Output of a DFT surrogate (not first-principles results).

- GaTi₂P in Fmm2: ML-DFT-r2SCAN interband ε2 (0.5 eV) 56
- CdAc₂O₆ in P321: ML-r2SCAN + spin-orbit coupling valence spin splitting 21.22 meV
- mercuric sulfate in Pmn2₁: ML-r2SCAN shifted to the HSE06 gap birefringence at long wavelengths 0.060
- AuPtGa₂ in R-3m: ML-DFT-r2SCAN width of hyperbolic range 0.000 eV
- Pm-3m FeRh(110) on F-43m VFeSb(110): ML-r2SCAN+rVV10 shortest distance across 2.43 Å
- V₂TaLuSiC in P-42m: ML-DFT-r2SCAN reflectance (dip in reflectance) 47.1 %
- Fe₂Na₈O₇ in P2₁/c, T = 300 K: ML-r2SCAN+U lattice thermal conductivity in 100 nm grains 1.98 W/(m K)
- Ga₂Ir₂TiCa in P-3m1: ML-DFT-r2SCAN lowest plasma frequency 3.02 eV